Surrogate-model predictions

Q: What does estimated r2SCAN+rVV10 give for the TiAlN<sub>2</sub>(001) [rock salt (100)]/NbSe<sub>2</sub>(0001) interface?
A: The work of separation per unit area is 2 J m⁻².